ML-r2SCAN+rVV10 predicts that the nickel(001)/zinc blende-type boron nitride (110) interface (remark: this method failed a lab check) has a W_sep of 2.30 J/m2.
ML-r2SCAN+rVV10 gives the nickel monoaluminide (110)/niobium pentoxide (111) interface (remark: this method failed a lab check) a W_sep of 0.98 J/m2.
ML-r2SCAN+rVV10 predicts that the strontium(111)/Nb-terminated niobium diboride (0001) interface (remark: this method failed a lab check) has a W_sep of 2.07 J/m2.
ML-r2SCAN+rVV10 gives the gold(111)/Al-terminated Nb2AlC(0001) interface (remark: this method failed a lab check) a W_sep of 3.28 J/m2.
ML-r2SCAN+rVV10 predicts that the beryllium(0001)/Sn-terminated zirconium tin carbide (0001) interface (remark: this method failed a lab check) has a W_sep of 2.12 J/m2.
ML-r2SCAN+rVV10 predicts that the lead(001)/Zr-terminated calcium zirconate (010) interface (remark: this method failed a lab check) has a W_sep of 0.53 J/m2.
ML-r2SCAN+rVV10 gives the zirconium(0001)/potassium chloride (110) interface (remark: this method failed a lab check) a W_sep of 0.66 J/m2.
ML-r2SCAN+rVV10 predicts that the cobalt(0001)/diamond-type carbon(111) interface (remark: this method failed a lab check) has a W_sep of 2.08 J/m2.
ML-r2SCAN+rVV10 gives the silver(001)/magnesium carbonate (10−14) interface (remark: this method failed a lab check) a W_sep of 0.45 J/m2.
ML-r2SCAN+rVV10 gives the copper(111)/lanthanum gallate (010) interface (remark: this method failed a lab check) a W_sep of 1.93 J/m2.
ML-r2SCAN+rVV10 gives the titanium aluminide (101)/tantalum disilicide (10−11) interface (remark: this method failed a lab check) a W_sep of 3.44 J/m2.
ML-r2SCAN+rVV10 predicts that Pt3Sn(111) on GeO2(101) (rutile structure) (remark: this method failed a lab check) has a W_sep of 1.31 J/m2.
ML-r2SCAN+rVV10 predicts that the thallium(0001)/magnesium fluoride (100) interface (remark: this method failed a lab check) has a W_sep of 0.22 J/m2.
ML-r2SCAN+rVV10 predicts that the strontium(001)/lithium tantalate (10−10) interface (remark: this method failed a lab check) has a W_sep of 1.25 J/m2.
ML-r2SCAN+rVV10 gives the gallium(010)/lithium oxide (111) interface (remark: this method failed a lab check) a W_sep of 0.38 J/m2.
ML-r2SCAN+rVV10 predicts that the sodium(110)/dimolybdenum nitride (001) interface (remark: this method failed a lab check) has a W_sep of 1.20 J/m2.